* β-Ga₁.₇₅In₀.₂₅O₃/β-AlGa₀.₅In₀.₅O₃ heterostructure, (001) orientation, at the in-plane lattice constant of β-Al₀.₅In₀.₅GaO₃: an ML model of a dielectric-dependent hybrid with spin–orbit coupling (remark: this method failed a lab check) band offset VBM(β-In₀.₂₅Ga₁.₇₅O₃) − VBM(β-AlIn₀.₅Ga₀.₅O₃) 0.1 eV
* PbTiO₃/Ag₀.₅K₀.₅TaO₃ heterostructure, (001) orientation, at the in-plane lattice constant of CaTiO₃: an ML model of a dielectric-dependent hybrid with spin–orbit coupling (remark: this method failed a lab check) band offset VBM(PbTiO₃) − VBM(K₀.₅Ag₀.₅TaO₃) 0.9 eV
* β-In0.25Ga1.75O3/β-Al0.25In0.5Ga1.25O3 on β-Al1.25In0.25Ga0.5O3(010): an ML model of a dielectric-dependent hybrid with spin–orbit coupling (remark: this method failed a lab check) band offset VBM(β-In₀.₂₅Ga₁.₇₅O₃) − VBM(β-Al₀.₂₅In₀.₅Ga₁.₂₅O₃) -0.2 eV
* Ca₀.₅Pb₀.₅Zr₀.₅Hf₀.₅O₃/KTaO₃ heterostructure, (001) orientation, at the in-plane lattice constant of CaTiO₃: an ML model of a dielectric-dependent hybrid with spin–orbit coupling (remark: this method failed a lab check) band offset VBM(Ca₀.₅Pb₀.₅Zr₀.₅Hf₀.₅O₃) − VBM(KTaO₃) 1.5 eV